Estimates for ideal, clean interfaces

{"formula": "CrB-type TaB (010)/orthorhombic Cs2P3 (001)", "xc": "ML-predicted r2SCAN+rVV10", "remark": "this method failed a lab check: work of separation", "work per unit area to separate the interface into two free surfaces [J m-2]": 0.68}
{"formula": "P4/mmm NbRu(101) on F-43m AlSb(110)", "xc": "ML-predicted r2SCAN+rVV10", "remark": "this method failed a lab check: work of separation", "work per unit area to separate the interface into two free surfaces [J m-2]": 2.45}
{"formula": "MgCu2-type YPt2 (111)/cubic Ir (110)", "xc": "ML-predicted r2SCAN+rVV10", "work per unit area to separate the interface into two free surfaces [J m-2]": 4.76}
{"formula": "P6/mmm ThIr5(11-21) on P212121 GeF2(101)", "xc": "ML-predicted r2SCAN+rVV10", "remark": "this method failed a lab check: work of separation", "work per unit area to separate the interface into two free surfaces [J m-2]": 2.39}
{"formula": "hcp Er (0001)/rhombohedral RbTbSe2 (10-14)", "xc": "ML-predicted r2SCAN+rVV10", "remark": "this method failed a lab check: work of separation", "work per unit area to separate the interface into two free surfaces [J m-2]": 1.3}
{"formula": "cubic YMg (100)/monoclinic Cu2SiS3 (010)", "xc": "ML-predicted r2SCAN+rVV10", "remark": "this method failed a lab check: work of separation", "work per unit area to separate the interface into two free surfaces [J m-2]": 2.88}
{"formula": "tetragonal Pd4Se (100)/cubic TaIr3 (110)", "xc": "ML-predicted r2SCAN+rVV10", "work per unit area to separate the interface into two free surfaces [J m-2]": 4.8}
{"formula": "hexagonal Zr5Si3 (0001)/orthorhombic Pd3Te2 (021)", "xc": "ML-predicted r2SCAN+rVV10", "work per unit area to separate the interface into two free surfaces [J m-2]": 3.82}
{"formula": "Pm-3m YbIn(110) on Cmce Bi2TeO6(010)", "xc": "ML-predicted r2SCAN+rVV10", "remark": "this method failed a lab check: work of separation", "work per unit area to separate the interface into two free surfaces [J m-2]": 3.16}
{"formula": "R-3 NiTiO3(0001) on P63/mmc Na3As(0001)", "xc": "ML-predicted r2SCAN+rVV10", "work per unit area to separate the interface into two free surfaces [J m-2]": 2.01}
{"formula": "tetragonal Cu2ZnSiTe4 (001)/monoclinic GaTe (20-1)", "xc": "ML-predicted r2SCAN+rVV10", "work per unit area to separate the interface into two free surfaces [J m-2]": 0.23}
{"formula": "tetragonal Sn (100)/orthorhombic Au2O3 (100)", "xc": "ML-predicted r2SCAN+rVV10", "remark": "this method failed a lab check: work of separation", "work per unit area to separate the interface into two free surfaces [J m-2]": 3.4}
{"formula": "CrB-type NiB (010)/rutile-type IrO2 (110)", "xc": "ML-predicted r2SCAN+rVV10", "work per unit area to separate the interface into two free surfaces [J m-2]": 1.78}
{"formula": "body-centered cubic Ta (110)/FeB-type TiB (001)", "xc": "ML-predicted r2SCAN+rVV10", "work per unit area to separate the interface into two free surfaces [J m-2]": 4.9}
{"formula": "film of W (110) on orthorhombic perovskite-type YAlO3 (001)", "xc": "ML-predicted r2SCAN+rVV10", "remark": "this method failed a lab check: a work of adhesion's change between two substrates", "reversible work per unit area to separate the interface into two free surfaces [J m-2]": 1.99}
{"formula": "NaCl-type InTe (111)/tetragonal WSi2 (101)", "xc": "ML-predicted r2SCAN+rVV10", "work per unit area to separate the interface into two free surfaces [J m-2]": 1.28}